Estimates from a network trained on simulations.

1. GdCoGa5 in P4/mmm: ML-r2SCAN meta-GGA universal anisotropy index 0.084
2. Ba5Er8Mg4O21 in #87: ML-r2SCAN meta-GGA universal anisotropy index 0.265